amorphous SiO₂–HfO₂ dielectric stack incorporating a layer of Zr–Ta–O with cation fractions of 75% Zr and 25% Ta by ML-r2SCAN (remark: a learned potential made the glass; this method failed a lab check; the HfO2 is largely crystalline) => threshold voltage shift ΔVth -0.100 V
amorphous SiO2/HfO2 with an oxide layer of Tl, at 3.6×10¹⁴ cations/cm² by ML-r2SCAN (remark: a learned potential made the glass; this method failed a lab check; the HfO2 is largely crystalline) => threshold voltage shift ΔVth -1.157 V
amorphous SiO₂–HfO₂ dielectric stack incorporating a layer of P–Mo–O with cation fractions of 75% P and 25% Mo by ML-r2SCAN (remark: a learned potential made the glass; this method failed a lab check; the HfO2 is largely crystalline) => threshold voltage shift ΔVth -0.457 V
amorphous SiO₂–HfO₂ dielectric stack incorporating a layer of Ti–U–O with cation fractions of 50% Ti and 50% U by ML-r2SCAN (remark: a learned potential made the glass; this method failed a lab check; the HfO2 is largely crystalline) => threshold voltage shift ΔVth -0.208 V